Please note that all values here are machine-learned estimates of the indicated method's results, not actual calculations or measurements. Some random noise has been added.

Property: relaxed work of adhesion; system: Rh(001) on ZnGa2O4(001) (spinel structure) with N at a dose of 1.2e15 cm^-2 trapped beneath the film (remark: this method failed a lab check: a work of adhesion's change between two substrates); ML-r2SCAN+rVV10 value: 0.22 J/m2.
The ML-r2SCAN+rVV10 result for the work of separation of Mo-ended cubic perovskite-type SrMoO3(001) covered first with Cl at 0.60 monolayer coverage and then with Sn(100) (remark: this method has passed no lab check, and failed one on pairs that react) is about 0.6 J/m2.
Property: relaxed separation energy per unit area; system: the CuPd(110)/fluorite-type PbF2(111) junction incorporating an amount of P equivalent to 1/4 ML (remark: not checked against measurements); ML-r2SCAN value: 0.44 J/m².
With exchange and correlation described by ML-r2SCAN+rVV10, the relaxed work of separation (cost per unit area of detaching the film, with the impurity on the more favourable face) for the Ca(001)/Ga2O3(100) (β-gallia structure) junction incorporating B at 1.33 monolayer coverage (remark: this method failed a lab check: a work of adhesion's change between two substrates) is about 1.36 J/m².
[ML-r2SCAN] The relaxed work of separation (cost per unit area of detaching the film, with the impurity on the more favourable face) for the Na(110)/SrF2(111) (fluorite structure) stack with Mg at a coverage of 0.67 ML between the layers (remark: not checked against measurements) is about 0.4 J/m2.
For the relaxed separation work for In(101) in contact with BaF2(111) (fluorite structure) across an interface containing O at a dose of 1.2e15 cm^-2 (remark: this method failed a lab check: a work of adhesion's change between two substrates), the ML-r2SCAN+rVV10 value is 0.58 J/m2.
Based on ML-r2SCAN, the interfacial work of separation (both surfaces relaxed, impurity retained by the one that binds it more strongly) for Co(0001) in contact with CaF2(111) (fluorite structure) across an interface containing 5.2e14 atoms/cm² of H (remark: not checked against measurements) is estimated at 0.23 J/m2.
For the Pb(001)/FeSi-type RhSi(110) interface with 1.06 ML of Ti (remark: not checked against measurements), we find the ML-r2SCAN relaxed interfacial work of separation to be 1.65 J/m2.
Evaluating the relaxed separation work for an interface holding 7.9e14 atoms/cm² of Ti between Ir(001) and YVO4(100) (zircon structure) (remark: not checked against measurements) with ML-r2SCAN gives 0.9 J/m2.
What does ML-r2SCAN give for the work of adhesion (energy per area to part the interface into relaxed surfaces, leaving the impurity where the energy is lower) of the Cu(111)/CaO(001) (rock salt structure) stack with F at 12.5 atoms per nm² between the layers (remark: not checked against measurements)? 1.1 J/m².
We report the ML-r2SCAN+rVV10 relaxed separation energy per unit area for β-YF3-type YF3(001) covered first with 1.50 ML of H and then with Pb(001) (remark: this method failed a lab check: a work of adhesion's change between two substrates) as about 0.4 J/m².
In this work, the interfacial work of separation for Pt(111) bonded to GeO2(110) (rutile structure) with O impurities at 4.2e14 cm⁻² in between (remark: this method failed a lab check: a work of adhesion's change between two substrates) at the ML-r2SCAN+rVV10 level is about 1.0 J/m2.
For Cr(110) on Ti-ended Ti5Si3(0001) (Mn5Si3 structure) with 9.8e14 N atoms per square centimetre trapped beneath the film (remark: this method has passed no lab check, and failed one on pairs that react), we find the ML-r2SCAN+rVV10 interfacial work of separation (both surfaces relaxed, impurity retained by the one that binds it more strongly) to be 2.5 J/m².
